Estimates for ideal, clean interfaces

crystal, functional, remark, work of separation per unit area [J/m²]
hexagonal Ti (101̄1) with a L12 Ni₃Si (100) overlayer, ML-estimated r2SCAN+rVV10, -, 5.4
monoclinic HfS₃ (001) with a FeB-type ZrGe (001) overlayer, ML-estimated r2SCAN+rVV10, this method failed a lab check: work of separation, 0.99
trigonal CaI₂ (0001) with a cubic KZnF₃ (110) overlayer, ML-estimated r2SCAN+rVV10, -, 0.22
Cmc21 Bi2GeO5(110) on I41/amd TiO2(112), ML-estimated r2SCAN+rVV10, -, 0.36